Estimates for ideal, clean interfaces

Compound  Method  Remark  Result
cadmium tin arsenide (110) (I4̄2d) covered by LaMg₃ (110) (Fm3̄m)  estimated r2SCAN+rVV10  this method failed a lab check: work of separation  work per unit area to separate the interface into two free surfaces 1.7 J/m²
Y(0001) on Mo2C(101) (ζ-Fe2N structure)  estimated r2SCAN+rVV10  this method has passed no lab check, and failed one on pairs that react  reversible work per unit area to separate the interface into two free surfaces 3.7 J/m²
P42/mnm CrO2(100) on P63/mmc SrCuAs(10-10)  estimated r2SCAN+rVV10  this method failed a lab check: work of separation  work per unit area to separate the interface into two free surfaces 1.5 J/m²
Zr₅Si₃ (101̄0) (P6₃/mcm) covered by scandium monosilicide (010) (Cmcm)  estimated r2SCAN+rVV10  -  work per unit area to separate the interface into two free surfaces 2.8 J/m²